Rough figures, taken from calculations and perturbed at random.

For N on the O site next to Fe on the Ga site in beta-Ga2O3 (No. 12) (remark: Fe_Ga–N_O(+2) has rearranged away from the named sites; the host may rearrange around Fe_Ga–N_O(+2)), approximate PBE0 gives the transition level above valence band (+2/+1) as about 1.73 eV.
Going by approximate HSE06, the binding energy (positive if they attract) (between neutral defects) for F on O's site next to interstitial H in tetragonal SrTiO3 (I4/mcm) (remark: sensitive to the host's soft mode; the perfect host can distort, which the reference lacks) should be -0.01 eV.
Checked the approximate HSE06 with spin–orbit coupling electron barrier from the first layer into the second for the interface of Hg0.125Cd0.875Se with Hg0.375Mg0.625Se on a (001) ZnTe substrate and got 0.48 eV.
For the migration barrier (along [1 0 1]) for Ta interstitial migration in monoclinic HfO2 (No. 14, 5+ charge state), the approximate HSE06 value is about 2.5 eV.
Turning to Mn interstitial migration in orthorhombic Si2N2O (No. 36, 2+ charge state, unpaired electrons: 5), the approximate r²SCAN migration barrier (along [0 0 1]) amounts to about 0.44 eV.
At the approximate r²SCAN level, the unrelaxed work of separation for a-HfO2 covered by Mg3Ti (remark: a learned potential made the glass) is about 2.30 J/m².
We consider Cl interstitial migration in monoclinic ZrO2 (No. 14, 1+ charge state) (remark: The r2SCAN search in 96 sites also met a path whose top is at only about 1.2 eV), for which the approximate r²SCAN upper bound on the migration barrier (in all three dimensions) is about 2.50 eV.
Going by approximate r²SCAN, the binding energy (positive if they attract) (Be_Ga(-1) + Be_i(+2) → Be_Ga–Be_i(+1)) for the Be interstitial next to Be on the Ga site in wurtzite GaN should be about 1.8 eV.
With approximate r²SCAN with HSE06 band edges, the hole barrier for Nb5Si3 on top of Si(111), with H segregation (remark: this method failed its lab check) is 0.94 eV.
Note on migration of the C_O–V_O pair in wurtzite BeO (No. 186, 2- charge state) (remark: At the highest saddle the closed shell isn't the lowest electronic state): migration barrier (within the (0 0 1) plane) with approximate r²SCAN is about 5.37 eV.
Turning to B on the Si site next to B on the Si site in 4H-SiC (No. 186) (remark: the host may rearrange around B_Si–B_Si(+2); at or just beyond a band edge in HSE06), the approximate HSE06 transition level above valence band (+2/0) amounts to 0.41 eV.
Q: What is the approximate r²SCAN+rVV10 with HSE06 band edges conduction offset (film less substrate) for R-3m Sb2Te3(0001) on Pbca ZnSb(001)? A: about -0.60 eV.
